Values estimated by a neural network (not calculations).

ML-r²SCAN run on monoclinic CdCo4HgS6 (space group #9) finished: size of hydrostatic d = 0.82 pC/N
ML-r2SCAN with HSE06's shift run on amorphous Ge39Zn35Fe26 oxide (remark: a learned potential made the glass; this method failed a lab check) finished: refractive index at 633 nm = 1.897
ML-r2SCAN shifted to the HSE06 gap run on monoclinic RbNaCdO2 (space group #15) finished: refractive index at 589 nm = 1.94
ML-r²SCAN run on monoclinic InMg4Sb (space group #12) finished: Poisson ratio = 0.312
ML-r²SCAN run on Cu2Ca3Al9 (space group R-3m) finished: interband ε2 (0.75 eV) = 55
ML-r²SCAN run on VOsMoIr (space group F-43m) finished: interband ε2 (5 eV) = 13.3
ML-HSE run on monoclinic LiPbBiS3 (space group #11) finished: predicted band gap with spin-orbit coupling = 1.20 eV
ML-r²SCAN run on trigonal KAgIrF6 (space group #163) finished: hole mass (in the ab plane) = 11.6 m_e
ML-r²SCAN run on monoclinic LiMg3P8 (space group #15) finished: mean sound speed = 4.13 km/s
ML-r²SCAN run on hexagonal Hf2Cd3Cu9Te26 (space group #194) finished: size of the spin polarisation at Fermi level = 3.4 %
ML-r²SCAN run on monoclinic LaScC2 (space group #12) finished: net moment = 0.001 μB per atom
ML-r2SCAN+rVV10 run on P4/nmm BaHfN2(001)/P42/mnm SnO2(110) stack, lattice match 3 finished: interface dipole = -3.57 eV
ML-r²SCAN run on tetragonal HfCuGe2 (space group #123) finished: hydrostatic bulk modulus = 128 GPa
ML-HSE run on Rb3Ti2Se4S (space group I4/mcm) finished: predicted least direct gap = 1.31 eV
ML-r2SCAN+rVV10 run on orthorhombic Ba4ScS2 (space group #63) finished: states at Fermi level with spin-orbit coupling = 0.575 per eV per atom
ML-r2SCAN+rVV10 and r2SCAN run on cubic Cd3ZnTe4 (space group #215) finished: largest longitudinal d = 1.6 pC/N